Values estimated by a neural network for materials that may not exist (not first-principles results)

[ML-r²SCAN with HSE06 band edges] chalcopyrite BeGeN2, Be vacancy defect, in the growth that favours it most (remark: further charges may be stable): formation energy (EF = Eg/2) = 4.44 eV